# Predictions of a model fitted to DFT for real and hypothetical materials (not first-principles results)

AgZnInSe3 (Cm) | ML-HSE06 with spin-orbit coupling | predicted Eg: 0.9 eV
Sn₂MnF₈ (tin manganese fluoride) (#12) | ML-hybrid DFT (HSE06) | predicted Eg: 3.6 eV
cooperite (PtS) | an ML model of an optimally tuned hybrid with spin-orbit coupling | predicted Eg: 1.4 eV
Cd5GeTe4Se3S2 (C2) | ML-DD-r2SCANH with spin-orbit coupling | predicted Eg: 1.4 eV
ordered AlSb₀.₈P₀.₂ (#9) | ML-hybrid DFT (HSE06) | predicted Eg: 1.7 eV
ZrMo6S8 (P-1) | ML-hybrid DFT (HSE06) | predicted Eg: 0.9 eV
BaSnF₅ (barium tin fluoride) (#20) | ML-hybrid DFT (HSE06) | predicted Eg: 4.2 eV
Hf1 Mg1 O7 Si2 (#74) | ML-DD-r2SCANH with spin-orbit coupling | predicted Eg: 7.6 eV
Bi1 Sb1 Se3 (#62) | ML-G₀W₀@HSE06 with spin-orbit coupling | predicted Eg: 1.1 eV
As6 Cr1 O24 Tc2 V3 (#2) | ML-hybrid DFT (HSE06) | predicted Eg: 2.5 eV
Pd₂V₂O₇ (palladium vanadium oxide) (#15) | ML-hybrid DFT (HSE06) | predicted Eg: 2.4 eV
I1 Lu1 Se1 (#59) | ML-hybrid DFT (HSE06) | predicted Eg: 3.0 eV
Ag1 O8 P2 Pu1 (#2) | ML-hybrid DFT (HSE06) | predicted Eg: 1.7 eV
BaAgZnSiO4 (P31) | ML-G0W0 with spin-orbit coupling | predicted Eg: 2.8 eV
LiYNbN₃ (lithium yttrium niobium nitride) (#15) | ML-hybrid DFT (HSE06) | predicted Eg: 2.1 eV
N7 Pb1 Sr4 Ta3 Zn1 (#2) | ML-hybrid DFT (HSE06) | predicted Eg: 0.8 eV